Output of a DFT surrogate for possibly hypothetical materials (not calculations)

Crystal & Symmetry & Method & Smallest intraband plasma frequency [eV] \\
\hline
Mn$_{16}$Tc$_{5}$Ge$_{8}$Pt$_{35}$ & #191 & ML-r2SCAN & 1.89 \\
La3Rh2Si4 & C2/m & ML-r2SCAN & 2.08 \\
TiAu$_{6}$In & #12 & ML-r2SCAN & 2.66 \\
La$_{3}$Ni$_{2}$Ge$_{3}$ & #63 & ML-r2SCAN & 1.45 \\
Nb$_{3}$Al$_{4}$NiAu$_{2}$ & #139 & ML-r2SCAN & 2.08 \\
Ti$_{11}$Sb$_{2}$Te$_{20}$O$_{6}$ & #166 & ML-r²SCAN+rVV10 & 0.23 \\
Ti$_{2}$Sn$_{4}$Au$_{3}$ & #12 & ML-r2SCAN & 2.43 \\
La$_{5}$Ga$_{4}$ & #12 & ML-r2SCAN & 1.65 \\